These calculated values have been blurred a little, so none is exact

β-Ga2O3, S at an O site beside N in place of one O atom / approximate HSE06 / +1/-1 charge-state transition energy above the VBM: 2.4 eV
Y2O3 [Ia-3], Zr on interstitial sites in charge state +4, bixbyite / approximate r2SCAN (remark: r2SCAN's barrier changed by -0.51 eV from the smaller supercell to the larger, so it may not be converged in the cell's size; In r2SCAN a form with the displaced host atom further from the guest, or the host further rearranged, lies up to 0.5 eV below the lowest compact form) / activation energy for migration (in all three dimensions): 1.7 eV
baddeleyite (ZrO2), Ge on the Zr sublattice and a single Ge atom replacing Zr on neighbouring sites / approximate HSE06 / transition level above valence band (+1/0): 0.91 eV
alpha-quartz SiO2 [P3221], Ga at a site normally held by Si and the N_O substitutional defect on neighbouring sites / approximate HSE06 (remark: the host may rearrange around Ga_Si–N_O(+3); Ga_Si–N_O(+3) may not be converged) / transition level above valence band (+3/+1): 0.73 eV